Estimates, from a fitted model

ML-estimated hardness [HV]:
Ca0.14Nb0.86 = 240
Ta4GaGe3 = 787
SrLaSe = 170
Dy3Nd5O12 (space group Ia-3d) = 772
SrGa2SnS6 = 390
Ba12Fe14O33 = 440
BaDyCrFeNi = 320
BaNi = 140
Sb0.06Bi1.94S3 = 130
BaIr2H2 = 470
CrB6 = 2700
Nb3Ru = 611
DyAgSrS3 = 230
Nb1.69Zr0.31AlC = 617
GaSe2 = 190
CaGeO2 = 500
FeCoNiZn (space group Fm-3m) = 240
Ni1.04Si1.78B0.15 = 1300
LuCr2 = 525
Cr2FeAl = 619
DyFeSn4 (space group Pbam) = 340
Co0.26Cr1.74NiGe = 636
ScAl6 = 190
Pt0.99Zn0.04Hg0.04Se2 = 170
Ir0.993Sn0.993S0.993Pt0.009Os0.006 (space group P213) = 900
Hf3Ga2 = 712
ClPrSe = 220
B2Cr0.532Mn2.128Rh5 = 633
Cd0.99Sn0.01In2S4 = 250